Formula & Space group & Functional & Result \\
\hline
NaCeSi$_2$N$_4$ & Pca2$_1$, #29 & ML-HSE06 & volume 12.3 Å³/atom \\
Zn$_5$PaN$_5$ & C2/m, #12 & ML-r2SCAN & distance to the next conduction band 1.33 eV \\
Gd$_7$BiO$_{12}$ & R3c, #161 & ML-r2SCAN and HSE06 & largest longitudinal g 39 mV m/N \\
BaSbAs & Cmcm, #63 & ML-r2SCAN+rVV10 & reflectance (633 nm) 58.5 % \\
HfTaRh$_2$ & Fm-3m, #225 & ML-r2SCAN & wavelength (dip in reflectance) 504 nm \\
Ga$_4$Ni$_8$AsPd$_7$ & R-3m, #166 & ML-r2SCAN & volume 13.0 Å³/atom \\
TaNi$_6$Zn & P4/mmm, #123 & ML-r2SCAN & elastic constant (C11) 307 GPa \\
AgHg$_2$GaO$_4$ & I-4, #82 & ML-r2SCAN & widest phonon gap 157 cm-1 \\